{"formula": "Cu-Mo-Mn compound Cu2MoMn", "sg": "P4mm", "xc": "ML-r2SCAN", "estimated electronic band gap [eV]": 0.00}